Surrogate-model predictions

Formula; Functional; Work of separation [J/m²]
Sr₄P₂O (001) (I4/mmm) deposited on BaTe (100) (Fm3̄m); surrogate r2SCAN+rVV10; 0.99
Co (100) (Fm3̄m) deposited on TiGa₃ (101) (I4/mmm); surrogate r2SCAN+rVV10; 3.78